Surrogate-model predictions

[ML-predicted r²SCAN+rVV10] C15 YPt2(110)/TaN(10-11) [P-62m] interface: work of separation (WoS) = 3 J/m^2
[ML-predicted r²SCAN+rVV10] monazite NdPO4(001)/tetragonal Pr2O2Te(101) interface: work of separation (WoS) = 0.92 J/m^2
[ML-predicted r²SCAN+rVV10] hexagonal Zr5Si3(10-10)/orthorhombic Pd3B(001) interface: work of separation (WoS) = 4.19 J/m^2
[ML-predicted r²SCAN+rVV10] Fm-3m PtSn2(110) on P42/mnm IrO2(100): work of separation (WoS) = 1.95 J/m^2
[ML-predicted r²SCAN+rVV10] cubic ScPt(111)/cubic Co2MnSi(211) interface: work of separation (WoS) = 3.58 J/m^2
[ML-predicted r²SCAN+rVV10] hexagonal Cr2AlC(0001)/tetragonal Nb3B2(110) interface: work of separation (WoS) = 5.24 J/m^2
[ML-predicted r²SCAN+rVV10] hexagonal WB2(0001)/CaCu5-type ThIr5(10-10) interface: work of separation (WoS) = 5.53 J/m^2
[ML-predicted r²SCAN+rVV10] rock-salt TbAs(100)/bcc Ta(110) interface: work of separation (WoS) = 2.63 J/m^2
[ML-predicted r²SCAN+rVV10] zinc-blende BeTe(100)/orthorhombic LaInO3(100) interface: work of separation (WoS) = 1.06 J/m^2
[ML-predicted r²SCAN+rVV10] monoclinic ZrTe3(001)/cubic FeNi3(110) interface: work of separation (WoS) = 1.76 J/m^2
[ML-predicted r²SCAN+rVV10] tetragonal TiAl3(001)/tetragonal Zr5Te4(100) interface: work of separation (WoS) = 1.26 J/m^2
[ML-predicted r²SCAN+rVV10] pyrite-type PdSb2(110)/TiO2(110) [P42/mnm] interface (remark: this method failed a lab check: work of separation): work of separation (WoS) = 0.64 J/m^2
[ML-predicted r²SCAN+rVV10] cubic LaSb(100)/trigonal Tm2O2S(0001) interface (remark: this method failed a lab check: work of separation): work of separation (WoS) = 0.88 J/m^2
[ML-predicted r²SCAN+rVV10] rhombohedral NiS(02-21)/cubic NiAl(110) interface: work of separation (WoS) = 2.02 J/m^2
[ML-predicted r²SCAN+rVV10] L12 HfIr3(111)/AlB2-type ThNi2(10-10) interface: work of separation (WoS) = 4.26 J/m^2
[ML-predicted r²SCAN+rVV10] cubic TaIr3(111)/L12 NbRh3(100) interface: work of separation (WoS) = 5.47 J/m^2